Task: estimate the ML-DFT-r2SCAN result for Zn₇Pd₈ (#71).
Answer: highest plasma frequency 6.58 eV

Task: estimate the ML-DFT-r2SCAN result for Cu6Ni6Sn3Ge3Sb2 (P31m).
Answer: highest plasma frequency 6.00 eV

Q: What does ML-DFT-r2SCAN give for La2HfAl5Pd8Rh (P4/n)?
A: The highest plasma frequency is 4.13 eV.

Task: estimate the ML-DFT-r2SCAN result for Sc₆PtO₁₂ (#148).
Answer: highest plasma frequency 0.58 eV